ScCu on AlP(001) was studied in ML-r²SCAN with HSE06 band edges (remark: this method failed a lab check), where its electron barrier equals 0.26 eV.

Within ML-HSE06+SOC, the Al$_x$Ga$_{1-x}$As (x = 0.0625)/In$_x$Al$_{1-x}$P (x = 0.125) interface, strained to GaAs (001) (remark: this method failed a lab check) is found to have an electron barrier from the first layer into the second of -0.23 eV.

Sr4Sc6Pt3Rh2Au5 (space group P2/m) was studied in ML-optB86b-vdW, where its formation energy equals -0.83 eV/atom.

SnCoSrO$_4$ (space group Imma) was studied in ML-r²SCAN+U and HSE06, where its electronic permittivity equals 3.57.

Within ML-r²SCAN, TiB$_2$N$_2$ (space group R$\bar{3}$m) is found to have a shear modulus of 199 GPa.

Within ML-r²SCAN, an YCo$_3$/gallium antimonide (100) stack is found to have an interface energy of 0.10 J/m².

Within ML-r²SCAN+D3, amorphous As$_{18}$Si$_{11}$Sb$_5$S$_{63}$Se$_3$ (remark: a learned potential made the glass) is found to have a formation energy of -0.25 eV/atom.

Ag$_3$PO$_4$ (space group R3c) was studied in ML-r²SCAN, where its mean electron effective mass equals 0.50 m_e.